Task: estimate the ML-r²SCAN+rVV10 result for Na4Gd2Ag2I3Br9 in P21/c (at 300 K).
Answer: lattice contribution to thermal conductivity in the isotopically pure limit 0.3 W/m-K

Q: What does ML-r²SCAN+rVV10 give for K2 P4 Sn1 Zn3 in C222, No. 21 (temperature: 300)?
A: The r2SCAN-BTE orientationally averaged lattice thermal conductivity at room temperature in the isotopically pure limit is 1.8 W/m-K.

Q: What does ML-r²SCAN+rVV10 give for PdO2 in R3m (at 300 K)?
A: The lattice contribution to thermal conductivity in the isotopically pure limit is 143 W/m-K.

Q: What does ML-DFT-r2SCAN give for Ga1 In1 N12 Ta6 in P21, No. 4 (at 300 kelvin)?
A: The lattice contribution to thermal conductivity in the isotopically pure limit is 6 W/m-K.

Q: What does ML-DFT-r2SCAN give for Cu2 O5 Zr2 in P-1, No. 2 (at 300 kelvin)?
A: The lattice contribution to thermal conductivity in the isotopically pure limit is 3 W/m-K.

Task: estimate the ML-r²SCAN+rVV10 result for Sb1 Sc1 Se3 in Pnma, No. 62 (at 300 kelvin).
Answer: lattice contribution to thermal conductivity in the isotopically pure limit 2.0 W/m-K

Q: What does ML-r²SCAN+rVV10 give for Ag2 Be1 Ge1 S4 in I-4, No. 82 (temperature: 300)?
A: The r2SCAN-BTE orientationally averaged lattice thermal conductivity at room temperature in the isotopically pure limit is 1.0 W/m-K.

Task: estimate the ML-DFT-r2SCAN result for Mg1 O9 Sb4 in P2/c, No. 13.
Answer: r2SCAN-BTE orientationally averaged lattice thermal conductivity at room temperature in the isotopically pure limit 5 W/m-K